Formula & Theory & Rigid work of separation [J/m2] \\
\hline
monolayer GeSe on Pd(110) & ML-r2SCAN+rVV10 & 3.49 \\
ML antimonene contacted by Re(0001) & ML-r2SCAN+rVV10 & 1.57 \\
ML SnS$_{2}$ contacted by NbN(100) & ML-r2SCAN+rVV10 & 2.91 \\
ML WSSe (S side down) contacted by Pd(111) & ML-r2SCAN+rVV10 & 1.32 \\
monolayer BiOCl on Au(110) & ML-r2SCAN+rVV10 & 0.44 \\
monolayer ZrSe2 on PdTe2 & ML-r2SCAN+rVV10 & 0.27 \\
ML MoSSe (S side down) contacted by ZrC(100) & ML-r2SCAN+rVV10 & 0.64 \\
ML MoSi$_{2}$N$_{4}$ contacted by HfTe$_{2}$ & ML-r2SCAN+rVV10 & 0.27 \\